{"formula": "Co₂PrB₂", "sg": "I4/mmm, #139", "xc": "ML-r²SCAN", "bulk resistivity at room temperature [uOhm cm]": 16.7}